tetragonal NbZr₄TiSi₄(001) surface (space group No. 83) by an ML model of the study of adsorption in HSE06 (starting from r2SCAN's structures) -> H adsorption energy (HSE06) -1.19 eV
monoclinic Nb₂SiTe₄ (space group No. 14), substitutional F on the Te site (F_Te), at the allowed chemical potentials that minimize its formation energy by ML-r2SCAN+rVV10 with HSE06 band edges (remark: further charges may be stable) -> ΔHf (EF = E_VBM + Eg/2) 2.19 eV
rhombohedral HfRh₄Zn₃ (space group No. 166) by ML-r²SCAN -> estimated E_gap 0.00 eV
hexagonal Y₇Co₂₀Sn₁₈P₆Ir₈ (space group No. 191) by ML-r²SCAN -> estimated E_gap 0.00 eV
glassy Al₀.₇₄Sn₀.₂₆O₁.₆₃ by ML-r2SCAN+rVV10 (remark: a learned potential made the glass) -> E 158 GPa
amorphous As11Ga5Ti4Te80 by ML-r2SCAN+rVV10 (remark: a learned potential made the glass) -> mass per unit volume 5.52 g/cc
MgS0.3125Te0.6875/GaAs0.5Sb0.5 on MgS0.3125Te0.6875(110) by ML-HSE06 with spin–orbit coupling (remark: this method failed a lab check) -> CBO (GaAs₀.₅Sb₀.₅ relative to MgS₀.₃₁₂₅Te₀.₆₈₇₅) -1.19 eV
Al5Te4Se (space group Imm2), (100) surface, from the bulk band edges by ML-HSE06 -> IP 5.33 eV
a-SiO₂/a-HfO₂ (oxide layer: 75% W + 25% B) by ML-r²SCAN (remark: a learned potential made the glass; this method failed a lab check; the HfO2 is largely crystalline) -> change in threshold voltage -0.209 V
tetragonal SrMgCl₄(103) surface (space group No. 88) by ML-r2SCAN+rVV10 -> surface energy 0.41 J/m^2
cubic AgInCr₄Se₈ (space group No. 216) by ML-r²SCAN -> lattice contribution to the thermal conductivity at 300 K (directional average, single isotope per element, r2SCAN + BTE) 5.6 W m-1 K-1
amorphous Si11Te69Se20 by ML-r2SCAN+rVV10 (remark: a learned potential made the glass) -> per-atom formation energy 0.01 eV atom⁻¹
In(101)–Si-terminated caesium chloride-type RuSi(111) interface by ML-r2SCAN+rVV10 (remark: this method failed a lab check) -> reversible work per unit area to separate the interface into two free surfaces 1.82 J/m^2
glassy Ge₇Se₄₅Te₄₈ by ML-r2SCAN+rVV10 (remark: a learned potential made the glass) -> mass per unit volume 5.08 g/cc
tetragonal V₄Co₅As₅ (space group No. 82) by ML-r²SCAN -> bulk modulus K 176 GPa
NiSi/CdS(101̄0) by ML-r²SCAN -> interface energy 1.43 J/m^2
trigonal MoSeS(0001) surface (space group No. 164), from the bulk band edges by ML-r2SCAN+rVV10 -> IP 5.28 eV
glassy Ge₁₆Se₃₇Te₄₇ by ML-r2SCAN with HSE06's shift (remark: a learned potential made the glass; this method failed a lab check) -> estimated Tauc-plot optical bandgap 0.91 eV
NbPO5 (space group C2/c), P and Nb on each other's sites, charge: 0 by ML-r2SCAN+rVV10 -> site-exchange energy for two neighboring atoms 2.34 eV
orthorhombic Cs₂S(001)/orthorhombic ScAlN₂(010) [wurtzite (10-10)] interface, fit 2 by ML-r2SCAN+rVV10 with HSE06 band edges -> VBO (Cs₂S relative to ScAlN₂) -0.17 eV
hexagonal Ti(101̄0) on rhombohedral As₂Te₃(0001) by ML-r2SCAN+rVV10 with HSE06 band edges (remark: this method failed a lab check) -> n-SBH 0.00 eV
Ag3SbO4 (space group P-43n), Ag migration by the vacancy mechanism, charge: 1, path: the easiest by ML-r2SCAN on a learned potential's paths -> migration energy ΔEm 0.10 eV
K₀.₅Ag₀.₅SbO₃/BaTiO₃ heterostructure, pseudomorphic on SrTiO₃(001) by an ML model of a dielectric-dependent hybrid with spin–orbit coupling (remark: this method failed a lab check) -> VBO (K₀.₅Ag₀.₅SbO₃ relative to BaTiO₃) 0.11 eV
Si₀.₆Sr₀.₄O₁.₆/Ge heterojunction by ML-r2SCAN with hybrid band edges (remark: a learned potential made the glass; this method failed a lab check) -> electron barrier height 3.39 eV
monoclinic MgBeCu₄Si₂P₂S₆ (space group No. 11), 300 K by ML-r²SCAN -> lattice thermal conductivity κ_pure of isotopically pure material 2.58 W m-1 K-1
trigonal Mn₉RuSn₂(101̄1) surface (space group No. 164) by ML-r²SCAN -> workfunction 3.90 eV
cubic CaFeO₃ (space group No. 221) by ML-PBEsol -> electrical resistivity at 300 K 27.6 micro-ohm cm
C4H6CdClN3O3S (space group P-1) by ML-HSE06 -> ε∞ 2.87
monoclinic Mg₅CdS₆ (space group No. 12), substitutional Li on the Mg site (Li_Mg), at the allowed chemical potentials that minimize its formation energy by ML-r2SCAN with HSE06 band edges (remark: further charges may be stable) -> ΔHf (EF = E_VBM + Eg/2) -0.38 eV
orthorhombic LaLuSe₃ (space group No. 63) by ML-r2SCAN+rVV10 -> electron effective mass m* 0.49 m₀
tetragonal ordered Mg₀.₂₅Cd₀.₇₅Se (space group No. 121) by ML-GW (G₀W₀@HSE06) -> estimated E_gap 2.67 eV
hexagonal Os(0001)/tetragonal NbP(001) junction by ML-r2SCAN+rVV10 (remark: this method failed a lab check) -> work per unit area to separate the interface into two free surfaces 5.48 J/m^2